These calculated values have been blurred a little, so none is exact

| crystal | symmetry | case | functional | remark | result |
|---|---|---|---|---|---|
| anatase TiO<sub>2</sub> | I4<sub>1</sub>/amd, tetragonal | magnesium–magnesium complex (MgTi–MgTi) | approximate HSE06 | the host may rearrange around Mg_Ti–Mg_Ti(0); the host may rearrange around Mg_Ti–Mg_Ti(-1) | trap level E<sub>t</sub> − E<sub>v</sub> (0/−) 1.21 eV |
| ZrHfO<sub>4</sub> | Pc, monoclinic | tantalum–aluminum complex (TaHf–AlZr), an ordered alloy | approximate HSE06 | - | trap level E<sub>t</sub> − E<sub>v</sub> (0/−) 5.09 eV |
| InP | - | silicon–sulfur complex (SiIn–SP) | approximate HSE06 | - | binding energy (positive if bound) for E<sub>F</sub> at the VBM -0.85 eV |
| 3C-SiC | - | vanadium atom occupying a silicon lattice site | approximate HSE06 | - | trap level E<sub>t</sub> − E<sub>v</sub> (0/−) 1.99 eV |